Estimated by a model fitted to DFT

* SrTl (110) [Pm-3m]/MgSiAs2 (001) [I-42d]: ML-estimated r²SCAN+rVV10 (remark: this method failed a lab check: work of separation) work of separation 1.35 J/m²
* WSi2 (101) [I4/mmm]/PrCd (100) [Pm-3m]: ML-estimated r²SCAN+rVV10 work of separation 3.06 J/m²